ML-DFT-r2SCAN predicts that a neutral tin-site vacancy in Hf₅Sn₄ [P6₃/mcm] (Sn-rich limit) has a formation energy without structural relaxation of 2.9 eV.

ML-DFT-r2SCAN predicts that a neutral zinc-site vacancy in Ni₅Zn [P6/mmm] (Zn-rich limit) has a formation energy without structural relaxation of 2.3 eV.

ML-DFT-r2SCAN predicts that a neutral oxygen-site vacancy in CaO₅Sn₂ [P1̄] (O-rich limit) has a formation energy without structural relaxation of 4.4 eV.

ML-DFT-r2SCAN gives a neutral sulfur-site vacancy in S₂Sc₂Te [Immm] (S-rich limit) a formation energy without structural relaxation of 4.5 eV.